Estimates, from a fitted model

# ML-estimated thermal conductivity [W/(m K)]; ML-estimated atomic volume [Å³]
NiP0.1As0.9 = 17.2 14.03
ScSbO4 = 28.2 11.54
TlBiS0.6As1.4 = 0.76 27.6
Ba3Si2Ag4Te6Se3 = 0.406 29.9
Lu3Ge2Pt6 = 9.3 17.76
Li8SnSe6 (space group Pna21) = 1.87 20.3
ordered Al0.25Ga0.75Sb = 13.8 28.5
Hf0.12Zr0.88B2 (space group P6/mmm, hexagonal) = 107 10.20
AuAgSeO (space group P4/nmm, tetragonal) = 0.95 18.36
Fe3Mg10H4O18 = 5.6 9.10
Sc0.4Yb1.6Si2O7 = 3.90 12.29
ZrSeSn (space group F-43m) = 14.9 21.5
SnAsS = 1.64 23.7
Zr1.12Pt0.98Sb0.846P0.054 = 3.06 19.62
dinickel germanide (space group Fm-3m, cubic) = 22.6 11.62
BaAl2SnSe6 = 0.58 27.7
Al0.59In0.41As = 7.3 24.6
thallous triiodide = 0.444 41.3
Sc0.1Ga0.9N = 19.6 11.80
Bi3Ga5O12 = 3.95 12.90
W2Mo2Bi3K9Se17 = 0.60 29.8
Bi2Mg3Si3O12 (space group Ia-3d, cubic) = 2.51 11.92
GaCo2 = 19.2 11.69
Bi5Yb3S12 = 0.85 24.3